| formula | method | remark | Young's modulus [GPa] |
|---|---|---|---|
| melt-quenched amorphous silicon-nitrogen-hydrogen (87 at.% Si, 4 at.% N and 9 at.% H, mass density 1.777 g cm⁻³) | ML-r2SCAN+rVV10 | a learned potential made the glass | 69 |
| amorphous Al49W38Zn13 oxide | ML-r2SCAN+rVV10 | a learned potential made the glass | 69 |
| melt-quenched amorphous Ga0.38Ge0.28Te0.26Sb0.08 | ML-r2SCAN+rVV10 | a learned potential made the glass | 55 |
| melt-quenched amorphous carbon-hydrogen (68 at.% C and 32 at.% H, mass density 2.417 g cm⁻³) | ML-r2SCAN+rVV10 | a learned potential made the glass | 352 |
| melt-quenched amorphous S0.35B0.33Te0.32 | ML-r2SCAN+rVV10 | a learned potential made the glass | 21.7 |
| amorphous Ti36Nb32La32 oxide | ML-r2SCAN+rVV10 | a learned potential made the glass | 90 |
| amorphous Si94Mg6 oxynitride with 59% N | ML-r2SCAN+rVV10 | a learned potential made the glass | 181 |
| a-Fe0.68Hf0.18B0.14 | ML-r2SCAN | a learned potential made the glass; the modulus is about 15% above a fully relaxed glass's | 142 |